Q: What does ML-r2SCAN+rVV10 give for Fm-3m CaF2(111) on I41/amd ThSiO4(100) (remark: this method failed a lab check)?
A: The ideal work of separation (W_sep) is 1.2 J/m².

Q: What does ML-r2SCAN+rVV10 give for Cu3TaTe4(110) on an InS(010) substrate (remark: this method failed a lab check)?
A: The ideal work of separation (W_sep) is 0.7 J/m².

Q: What does ML-r2SCAN+rVV10 give for IrO2(110) on a CdZnTe2(100) [zincblende (110)] substrate, coincidence cell 3 (remark: this method failed a lab check)?
A: The ideal work of separation (W_sep) is 1.3 J/m².

Task: estimate the ML-r2SCAN+rVV10 result for FeP2(010) on a Ga2Te5(100) substrate (remark: this method failed a lab check).
Answer: ideal work of separation (W_sep) 0.7 J/m²

Q: What does ML-r2SCAN+rVV10 give for KI(100) on a Bi2Te3(0001) substrate (remark: this method failed a lab check)?
A: The ideal work of separation (W_sep) is 0.2 J/m².

Q: What does ML-r2SCAN+rVV10 give for Bi4Se3(0001) on an IrF3(01-12) substrate (remark: this method failed a lab check)?
A: The ideal work of separation (W_sep) is 1.0 J/m².

Q: What does ML-r2SCAN+rVV10 give for Zn(0001) on a Sn3Si2(100) [P4/mbm] substrate (remark: this method failed a lab check)?
A: The ideal work of separation (W_sep) is 1.0 J/m².

Task: estimate the ML-r2SCAN+rVV10 result for A15 W(100) on a LaTe(100) substrate (remark: this method failed a lab check).
Answer: ideal work of separation (W_sep) 2.3 J/m²

Task: estimate the ML-r2SCAN+rVV10 result for P63/mmc Cr2AlC(0001) on I4/mcm Nb5Si3(101), fit 2 (remark: this method failed a lab check).
Answer: ideal work of separation (W_sep) 4.7 J/m²

Q: What does ML-r2SCAN+rVV10 give for IrF3(10-14) on a 4H SiC(11-20) substrate (remark: this method failed a lab check)?
A: The ideal work of separation (W_sep) is 3.5 J/m².

Q: What does ML-r2SCAN+rVV10 give for Nb4O5(100) on an A15 W(100) substrate (remark: this method failed a lab check)?
A: The ideal work of separation (W_sep) is 4.8 J/m².

Q: What does ML-r2SCAN+rVV10 give for BiOI(001) on a body-centered cubic W(111) substrate (remark: this method failed a lab check)?
A: The ideal work of separation (W_sep) is 0.9 J/m².